These calculated values have been blurred a little, so none is exact

beta-Ga2O3 in C2/m, S on O's site next to Ti on Ga's site | approximate HSE06 | binding energy (positive if they attract) (between neutral defects): -0.37 eV
4H-SiC, interstitial C adjacent to one P atom in place of a host Si atom | approximate HSE06 | binding energy (positive if they attract) (P_Si(+1) + C_i(+1) → P_Si–C_i(+2)): 0.12 eV
bixbyite In2O3 in Ia-3, Al atom occupying an In site next to substitutional Mg on the In sublattice | approximate HSE06 (remark: the host may rearrange around Al_In–Mg_In(+1)) | binding energy (positive if they attract) (Al_In(+1) + Mg_In(0) → Al_In–Mg_In(+1)): 0.44 eV
α-quartz SiO2 in P3221, C at a site normally held by O adjacent to substitutional Sn on the Si site | approximate HSE06 (remark: C_O–Sn_Si(+3) may not be converged) | binding energy (positive if they attract) (C_O(+2) + Sn_Si(0) + h⁺ → C_O–Sn_Si(+3)): 2.48 eV
α-Al2O3, nearest-neighbor pair of a missing Al atom and N at an O site | approximate HSE06 (remark: N_O–v_Al can rearrange into a lower defect; v_Al can rearrange into a lower defect) | E_B (neutral): 3.51 eV
wurtzite GaN, Ga interstitial beside C substituting for N | approximate HSE06 | binding energy with pair and constituents neutral: 4.05 eV
tetragonal SrTiO3, H_i defect next to one H atom in an interstitial position | approximate HSE06 (remark: sensitive to the host's soft mode; the perfect host can distort, which the reference lacks) | binding energy (positive if they attract) (H_i(+1) + H_i(+1) → H_i–H_i(+2)): -0.37 eV
wurtzite ZnO in P63mc, complex of Mg replacing a Zn atom and the Zn vacancy | approximate HSE06 | binding energy at E_F = the valence band's top: 0.27 eV
monoclinic ZrO2 in P21/c, Ge_Zr-La_Zr pair | approximate HSE06 | binding energy, neutral complex from neutral partners: 0.84 eV
silicon, Te_Si-H_i pair | approximate HSE06 | binding energy for Te_Si(+2) + H_i(-1) → Te_Si–H_i(+1): 1.98 eV
bulk 2H-MoS2, Ta substituting for Mo beside P on the S site | approximate HSE06 | neutral binding energy: 0.34 eV
argutite (GeO2), one Si atom in place of a host Ge atom in the first coordination shell of a vacancy left by a missing Ge atom | approximate HSE06 (remark: the host may rearrange around Si_Ge–v_Ge(0); Si_Ge–v_Ge can rearrange into a lower defect; v_Ge(0) can rearrange into a lower defect; the host may rearrange around v_Ge(0); v_Ge can rearrange into a lower defect) | stabilization energy of the pair in Si_Ge(0) + v_Ge(0) → Si_Ge–v_Ge(0): -0.05 eV
monoclinic HfO2, In_Hf-Li_i pair | approximate HSE06 (remark: some electrons of In_Hf–Li_i(-2) may be the host's own; some electrons of Li_i(-1) may be the host's own) | binding energy evaluated at the conduction band's bottom: 0.01 eV
germanium, one S atom in place of a host Ge atom in the first coordination shell of B substituting for Ge | approximate HSE06 | binding energy evaluated at mid-gap: 0.33 eV
beta-Si3N4 in P63/m, Si on N's site next to interstitial O | approximate HSE06 (remark: Si_N–O_i can rearrange into a lower defect; the host may rearrange around O_i(-2)) | binding energy for E_F pinned at the conduction band's bottom: -0.26 eV
c-BN, C on B's site next to Mg on B's site | approximate HSE06 | energy released by the reaction C_B(-1) + Mg_B(-1) → C_B–Mg_B(-2): -0.36 eV
crystalline InGaZnO4, with Ga and Zn ordered in rows, nearest-neighbour configuration of the V_Ga defect and one H atom in an interstitial position | approximate HSE06 (remark: v_Ga can rearrange into a lower defect) | energy released by the reaction v_Ga(-3) + H_i(+1) → v_Ga–H_i(-2): 2.41 eV
CaF2 in Fm-3m, 1NN complex of the F interstitial with an empty Ca lattice site | approximate HSE06 (remark: the host may rearrange around v_Ca(0)) | binding energy (positive if they attract) (between neutral defects): 1.31 eV
romarchite (SnO), one Ga atom in place of a host Sn atom next to one K atom in place of a host Sn atom | approximate HSE06 | Fermi-level-dependent binding energy at the conduction band's bottom: -0.24 eV
Hf0.5Zr0.5O2 in hafnia's polar orthorhombic form, with Hf and Zr in alternate (001) planes, nearest-neighbour pair of the C_O substitutional defect and the Al-on-Hf substitution | approximate HSE06 | binding energy (attraction positive) for Al_Hf(-1) + C_O(-2) → Al_Hf–C_O(-3): -0.21 eV
zinc-blende GaAs in F-43m, nearest-neighbor pair of In on the Ga site and Cu on the Ga site | approximate HSE06 | binding energy (positive if they attract) (Cu_Ga(-2) + In_Ga(0) → Cu_Ga–In_Ga(-2)): 0.41 eV
2H-WSe2, complex of Mo on the W site and P at a Se site | approximate HSE06 | binding energy for all-neutral constituents: 0.6 eV
wurtzite AlN, Hf substituting for Al adjacent to Ge substituting for Al | approximate HSE06 | complex binding energy for total charge -1: 1.31 eV
zinc-blende GaP, nearest-neighbour configuration of a vacancy on the Ga sublattice and substitutional Si on the Ga site | approximate HSE06 (remark: Si_Ga–v_Ga can rearrange into a lower defect; v_Ga can rearrange into a lower defect) | pair binding energy for a Fermi level at the conduction band's bottom: 1.02 eV